However they are worded, all statements below give machine-learned estimates of the named method's results, not calculations or measurements. Some random noise has been added.

Note that the estimated HSE06 binding energy (cost of moving the two defects far apart, all species neutral) for a substitutional Mg atom directly beside one Y atom in place of a host Ge atom in germanium is 2.1 eV.
For a system consisting of the Na_i defect added to a vacancy with four Zn on neighbouring lattice sites in germanium, the estimated HSE06 sequential binding energy (energy with which the preformed neutral cluster holds one further neutral interstitial) is about 2.0 eV.
The estimated HSE06 value of the neutral-pair binding energy for the first-neighbour pair formed by Sn occupying one Si site and the H_i defect in SiGe, ordered as zinc blende (the real alloy is random) is 0.41 eV.
Q: What is the estimated HSE06 defect-pair binding energy (all species neutral, positive for attraction) for SiGe, ordered as zinc blende (the real alloy is random) containing an extra Cu atom between lattice sites and one Y atom in place of a host Si atom as nearest neighbours? A: 2.47 eV.
Next is H at an interstitial site and Cd on the Ge sublattice on neighbouring sites in Ge, where estimated HSE06 puts the pair stabilization energy (energy saved by combining two neutral defects into a neutral complex) at 1.55 eV.
The table lists the estimated HSE06 pair binding energy (energy of the isolated neutral defects minus that of the neutral pair) for the first-neighbour pair formed by substitutional Sc on the Ge site and Se at a site normally held by Ge in SiGe as 1.0 eV.
Evaluating the binding energy (drop in energy from two distant neutral defects to one neutral pair) for the 1NN complex of Mo substituting for Si with substitutional Cd in Si (Fd-3m) with estimated HSE06 gives 0.1 eV.
Modelling the defect in silicon made by adding interstitial F to a complex of one vacancy and three Ge on adjoining lattice sites with estimated HSE06, one finds that the attachment energy (one extra neutral interstitial joining a neutral cluster, positive if bound) is about 2.77 eV.
For a system consisting of the first-neighbour pair formed by interstitial Hf and W occupying one Si site in Si (Fd-3m), the estimated HSE06 binding energy (cost of moving the two defects far apart, all species neutral) is 2.39 eV.
